Estimated by a model fitted to DFT

Ge-I, Zn–Cu defect pair (Zn_Ge–Cu_i) / surrogate HSE06 / binding energy for Zn_Ge^-2 + Cu_i^+1 ⇌ (Zn_Ge–Cu_i)^-1 (energy released on pairing): 0.77 eV
diamond cubic Si (Fd-3m), Te–Fe defect pair (Te_Si–Fe_i) / ML-predicted HSE06 / binding energy for Te_Si^+1 + Fe_i^0 ⇌ (Te_Si–Fe_i)^+1 (energy released on pairing): 0.31 eV
zincblende ZnSe (F-43m), In interstitial migration, q = +1 / surrogate r2SCAN / migration barrier: 0.94 eV
bixbyite In2O3 (Ia-3), Al–P defect pair (Al_In–P_O) / ML-predicted HSE06 / binding energy for Al_In^0 + P_O^+5 ⇌ (Al_In–P_O)^+5 (energy released on pairing): 1.2 eV
CuAu-I ordered InGaAs2 (P-4m2), Si–Co defect pair (Si_Ga–Co_i), chemically ordered alloy / ML-HSE06 / binding energy for EF at the CBM (energy released on pairing): -0.34 eV
hexagonal La2O3 (P-3m1), Mn–Cu defect pair (Mn_La–Cu_i) / ML-HSE06 (remark: shallow levels aren't counted) / transition level ε(+4/+3) measured from the VBM: 0.38 eV
CaF2 (Fm-3m), Te on F's site next to interstitial Cu / surrogate HSE06 / binding energy for Te_F^+1 + Cu_i^+2 ⇌ (Te_F–Cu_i)^+3 (energy released on pairing): -0.07 eV
wurtzite AlN (P63mc), Te interstitial migration, q = -2 / estimated HSE06 / migration barrier: 1.29 eV
zincblende SiGe, Cr–Cr defect pair (Cr_i–Cr_i), chemically ordered alloy / estimated HSE06 (remark: shallow levels aren't counted) / transition level ε(+2/+1) measured from the VBM: 0.4 eV
BN (F-43m), O–Mn defect pair (O_N–Mn_i) / ML-HSE06 / binding energy for O_N^+1 + Mn_i^+1 ⇌ (O_N–Mn_i)^+2 (energy released on pairing): -0.67 eV
CdTe (F-43m), W migration by the vacancy mechanism, zinc-blende, on Cd's site, paired with a vacancy of Cd, charge +2 / surrogate r2SCAN / migration barrier: 1.77 eV
monoclinic HfO2, La–N defect pair (La_Hf–N_i) / estimated HSE06 / binding energy for La_Hf^0 + N_i^+3 ⇌ (La_Hf–N_i)^+3 (energy released on pairing): 0.79 eV
wurtzite ZnO, Na–P defect pair (Na_Zn–P_O) / estimated HSE06 (remark: shallow levels aren't counted) / transition level ε(+5/+4) measured from the VBM: 0.23 eV
wurtzite GaN (P63mc), Ti on Ga's site next to interstitial Co / ML-HSE06 / binding energy for Ti_Ga^0 + Co_i^+1 ⇌ (Ti_Ga–Co_i)^+1 (energy released on pairing): 0.41 eV
B3 AlAs, N–Sb defect pair (N_As–Sb_Al) / ML-predicted HSE06 (remark: shallow levels aren't counted) / transition level ε(+2/+1) measured from the VBM: 0.66 eV
alpha-BeO, Ge–Li defect pair (Ge_Be–Li_i) / ML-estimated HSE06 (remark: shallow levels aren't counted) / transition level ε(−2/−3) measured from the VBM: 9.06 eV